Estimates, from a fitted model

Columns: ML-estimated thermal conductivity [W/(m K)]; ML-estimated shear modulus [GPa]; ML-estimated formation enthalpy [eV/at.]; ML-estimated melting point [K]
TlGdTe2, 0.86, 18.8, -1.2, 1434
Ca4.02Tm0.98Ge4, 3.66, 36.3, -0.74, 1608
C2/m Sc2Ge2O7, 7.8, 63, -2.9, 1891
CsCdI4Br, 0.298, 4.72, -1.0, 628
LaBSeNO3, 2.42, 30.5, -2.2, 1214
NaAgS, 0.92, 19.8, -0.70, 1102
HoOInS2 (P4/nmm, no. 129), 2.14, 36.4, -2.1, 1577
Li2Mn3Cu2P4O16, 3.15, 41.7, -2.3, 1244
Sn2PdAs3, 13.9, 33.8, -0.24, 811
SiLuPd2, 11.4, 51, -1.0, 1793
NaGa2AgSe4, 0.87, 12.9, -0.75, 1032
Rb3Zr2P5O18, 2.05, 32.4, -2.9, 1531
BaMgZn4S6, 1.35, 28.2, -1.4, 1547
CeZr1.97Au0.03, 8.2, 21.2, -0.09, 1391
NiCl, 13.1, 16.0, -0.67, 815
BaTiS, 1.73, 27.9, -1.5, 1803